crystal; symmetry; theory; real part of the dielectric constant at a wavelength of 633 nm
CaY5Ge6; #65; ML-r2SCAN; -0.4
Zr2PtIr; #11; ML-r2SCAN; 4.4
TiAuCu; #63; ML-r2SCAN; 2.8
BaLaGe7Te11; #111; ML-r²SCAN+rVV10; 13.3
MgRhZnCu; F-43m; ML-r2SCAN; -7.6
YMg4Au5; #123; ML-r2SCAN; -19.3
YRh3Si2; #191; ML-r2SCAN; -4.7
Ca2Ni4AsP3; #115; ML-r2SCAN; -5.2